{"formula": "MnScGe₃", "sg": "P6₃/mmc, #194", "xc": "ML-r²SCAN", "shear modulus [GPa]": 39.1}
{"formula": "V₆W₁₃N₂₀", "sg": "P3̄, #147", "xc": "ML-r²SCAN", "shear modulus [GPa]": 221}
{"formula": "Mg₂ZnCdO₄", "sg": "I4̄, #82", "xc": "ML-r²SCAN+rVV10", "shear modulus [GPa]": 36.2}
{"formula": "Mg₈ZnCd₃Te₁₂", "sg": "R3m, #160", "xc": "ML-r²SCAN", "shear modulus [GPa]": 14.2}
{"formula": "Li₃Ni₂Pt₈", "sg": "I4̄3m, #217", "xc": "ML-r²SCAN", "shear modulus [GPa]": 67}
{"formula": "NdY₃Tl₄ZnAu₃", "sg": "R3, #146", "xc": "ML-r²SCAN", "shear modulus [GPa]": 27.5}
{"formula": "Zr₆AgC₄", "sg": "Cmcm, #63", "xc": "ML-r²SCAN", "shear modulus [GPa]": 106}
{"formula": "Li3CrH3N3", "sg": "Pmm2", "xc": "ML-r²SCAN", "shear modulus [GPa]": 26.3}